ordered Mg₀.₁₂₅Zn₁.₈₇₅SiO₅ (P1) by ML-r2SCANh => estimated band gap 4.0 eV
non-crystalline Mg₇₈Sn₁₆Si₆ (at.%) by ML-r2SCAN with HSE06's shift (remark: a learned potential made the glass; this method failed a lab check) => estimated Tauc optical gap 1.8 eV
La5S7 (C2/m), (001) surface by ML-r2SCAN+rVV10 => surface formation energy 0.8 J m⁻²
Zn0.5625Cd0.4375Se0.375Te0.625/Al0.1875Ga0.8125Sb on Zn0.875Cd0.125Te(001) by ML-HSE06 + SOC (remark: this method failed a lab check) => conduction band offset (Al₀.₁₈₇₅Ga₀.₈₁₂₅Sb relative to Zn₀.₅₆₂₅Cd₀.₄₃₇₅Se₀.₃₇₅Te₀.₆₂₅) 0.2 eV
HgₓCd₁₋ₓSe (x = 0.6875)–CdSe heterointerface on Zn₀.₉₃₇₅Mg₀.₀₆₂₅Te(110) by ML-HSE06 + SOC (remark: this method failed a lab check) => valence band offset (Hg₀.₆₈₇₅Cd₀.₃₁₂₅Se relative to CdSe) 0.4 eV
Ba3Mg7Ga5Si5Mo3 (R3m) by ML-r2SCAN meta-GGA => plasma energy ħω_p 2.1 eV
P-3m1 La2O2S(0001) on P63mc InN(10-10) by ML-r2SCAN+rVV10 with HSE06 band edges => valence band offset (La₂O₂S relative to InN) -0.7 eV
TlW2SbO8 (P-1) by ML-HSE06 hybrid DFT => ε∞ 4.2
AgLiSiTe₃ (Cc) by ML-r2SCAN+rVV10 => effective hole mass 0.7 mₑ
a-ZrO₂ covered by Ga₃Ta by ML-r2SCAN meta-GGA (remark: a learned potential made the glass; this method failed a lab check) => Φm,eff 4.0 eV
glassy Ge₂₅As₁₁Se₆₄ (at.%) by an ML model of a learned potential => mass per unit volume 4.0 g/cm3
single-layer α-In₂Se₃ (tetrahedral In down) contacted by Cu (111) by ML-r2SCAN+rVV10 => unrelaxed work of separation W_sep 0.7 J m⁻²